Crystal, Method, Remark, Schottky barrier height for electrons [eV]
Ta2N(10-10) contact to Cu2WS4(001), ML-r²SCAN+rVV10 with HSE06 band edges, this method failed a lab check, 0.71
monoclinic MoO2(010) contact to BeO(11-20), ML-r²SCAN+rVV10 with HSE06 band edges, this method failed a lab check, 5.58
VH2(110) contact to tetragonal BaTiO3(110), ML-r²SCAN+rVV10 with HSE06 band edges, this method failed a lab check, 0.06
LaS(100) contact to ZrSe3(001), ML-r²SCAN+rVV10 with HSE06 band edges, this method failed a lab check, 0.16
Fm-3m Al(100) on P-3m1 Ge2Sb2Te5(0001), ML-r²SCAN+rVV10 with HSE06 band edges, this method failed a lab check, 0.01
Pd3Sn(110) contact to monoclinic HfO2(10-1), ML-r²SCAN+rVV10 with HSE06 band edges, this method failed a lab check, 2.49
PtGe(001) contact to BeTe(110), ML-r²SCAN+rVV10 with HSE06 band edges, this method failed a lab check, 1.68
Pnma Ni2Si(001) on Fm-3m CaF2(111), ML-r²SCAN+rVV10 with HSE06 band edges, this method failed a lab check, 3.33
Cmmm Nb5B6(010) on I-4 Cu2ZnSnS4(100), ML-r²SCAN+rVV10 with HSE06 band edges, this method failed a lab check, 0.49
TaTe2(20-1) contact to cubic CdS(100), ML-r²SCAN+rVV10 with HSE06 band edges, this method failed a lab check, 1.14
Fm-3m HfB12(111) on P-3m1 CaMg2As2(0001), ML-r²SCAN+rVV10 with HSE06 band edges, this method failed a lab check, 0.90
Pm-3m NdCd(110) on P63mc GaN(11-20), ML-r²SCAN+rVV10 with HSE06 band edges, this method failed a lab check; 4f levels left out, 1.16